Within ML-PBE0, K2CaTi2SO5 (P63/mmc, hexagonal) (remark: without LO-TO splitting) is found to have a maximum zone-center phonon frequency (no LO-TO splitting) of 832 cm⁻¹.
Within ML-r2SCANh, SrTa2Se6 (Pnma, orthorhombic) (remark: without LO-TO splitting) is found to have a maximum zone-center phonon frequency (no LO-TO splitting) of 273 cm⁻¹.
Y3AlSe6 (Cmc21, orthorhombic) was studied in ML-r2SCAN+rVV10 (remark: without LO-TO splitting), where its maximum zone-center phonon frequency (no LO-TO splitting) equals 377 cm⁻¹.
Zr7PS12 (P1, triclinic) was studied in ML-r²SCAN (remark: without LO-TO splitting), where its maximum zone-center phonon frequency (no LO-TO splitting) equals 388 cm⁻¹.
Sn2Mg3F10 (C2/m) was studied in ML-r2SCAN+U (remark: without LO-TO splitting), where its maximum zone-center phonon frequency (no LO-TO splitting) equals 521 cm⁻¹.
Within ML-r²SCAN, AgSiCl5 (C2/c, monoclinic) (remark: without LO-TO splitting) is found to have a maximum zone-center phonon frequency (no LO-TO splitting) of 552 cm⁻¹.
PdY2 (Immm, orthorhombic) was studied in ML-r²SCAN (remark: without LO-TO splitting), where its maximum zone-center phonon frequency (no LO-TO splitting) equals 154 cm⁻¹.
PbPt2GaAl3O11 (P63mc) was studied in ML-r²SCAN (remark: without LO-TO splitting), where its maximum zone-center phonon frequency (no LO-TO splitting) equals 820 cm⁻¹.
Within ML-r²SCAN, LiRa2ReN4 (P21/m, monoclinic) (remark: without LO-TO splitting) is found to have a maximum zone-center phonon frequency (no LO-TO splitting) of 949 cm⁻¹.
Na2Zr6Te13 (P42/n) was studied in ML-r2SCANh (remark: without LO-TO splitting), where its maximum zone-center phonon frequency (no LO-TO splitting) equals 222 cm⁻¹.
Within ML-r²SCAN, Ba(ClO3)2·H2O (C2/c, monoclinic) (remark: without LO-TO splitting) is found to have a maximum zone-center phonon frequency (no LO-TO splitting) of 3655 cm⁻¹.
Within ML-r2SCAN+rVV10, Zr5Te6 (P-3m1, trigonal) (remark: without LO-TO splitting) is found to have a maximum zone-center phonon frequency (no LO-TO splitting) of 225 cm⁻¹.
Within ML-r²SCAN, FeGa2S4 (P-42m, tetragonal) (remark: without LO-TO splitting) is found to have a maximum zone-center phonon frequency (no LO-TO splitting) of 366 cm⁻¹.
Within ML-HSEsol, Cs6Ti3Se9S (Fmm2, orthorhombic) (remark: without LO-TO splitting) is found to have a maximum zone-center phonon frequency (no LO-TO splitting) of 457 cm⁻¹.
La5Y2Al7O21 (R3, rhombohedral) was studied in ML-r²SCAN (remark: without LO-TO splitting), where its maximum zone-center phonon frequency (no LO-TO splitting) equals 784 cm⁻¹.
GeBi (C2/m, monoclinic) was studied in ML-r2SCAN+rVV10 (remark: without LO-TO splitting), where its maximum zone-center phonon frequency (no LO-TO splitting) equals 237 cm⁻¹.
MgPdTi(PO4)3 (Cc, monoclinic) was studied in ML-PBEsol+U (remark: without LO-TO splitting), where its maximum zone-center phonon frequency (no LO-TO splitting) equals 1189 cm⁻¹.
Y2NiZnAs2O2 (P-4m2, tetragonal) was studied in ML-r²SCAN (remark: without LO-TO splitting), where its maximum zone-center phonon frequency (no LO-TO splitting) equals 481 cm⁻¹.
MgMn2WO6 (P21/c, monoclinic) was studied in ML-r2SCAN+U (remark: without LO-TO splitting), where its maximum zone-center phonon frequency (no LO-TO splitting) equals 821 cm⁻¹.
Cs2HgSnSe4 (Pbam, orthorhombic) was studied in ML-r2SCAN+rVV10 (remark: without LO-TO splitting), where its maximum zone-center phonon frequency (no LO-TO splitting) equals 257 cm⁻¹.
Within ML-r²SCAN, Sb2(SeO4)(MoO3)2 (C2/c, monoclinic) (remark: without LO-TO splitting) is found to have a maximum zone-center phonon frequency (no LO-TO splitting) of 975 cm⁻¹.
Ba2ZnIrO6 (Fm-3m, cubic) was studied in ML-r²SCAN (remark: without LO-TO splitting), where its maximum zone-center phonon frequency (no LO-TO splitting) equals 734 cm⁻¹.
Within ML-r²SCAN, Zr7Tl2C6 (R-3m, rhombohedral) (remark: without LO-TO splitting) is found to have a maximum zone-center phonon frequency (no LO-TO splitting) of 655 cm⁻¹.
Zr2CoSiNi3 (P1, triclinic) was studied in ML-r²SCAN (remark: without LO-TO splitting), where its maximum zone-center phonon frequency (no LO-TO splitting) equals 365 cm⁻¹.